Estimated by a model fitted to DFT

When a film of aluminum (001) on hafnium nitride (001) (rock salt structure) is calculated with estimated r2SCAN+rVV10 (remark: this method has passed no lab check, and failed one on pairs that react), the work of separation is 2.13 J/m².
When tetragonal Mo3B2 (100) grown on bcc radium (110) is calculated with estimated r2SCAN+rVV10, the work of separation is 1.75 J/m².